Machine-learning estimates, not calculations

According to ML-estimated HSE06, Cd migration by the vacancy mechanism in SiC (F-43m) (3C, on Si's site, paired with a vacancy of Si, charge +1) has a migration barrier of 5.5 eV. At the ML-HSE06 level, the 1NN complex of one F atom in an interstitial position with Ag on the Hf sublattice in baddeleyite-type HfO2 shows a binding energy at E_F = the conduction band's bottom of -0.09 eV.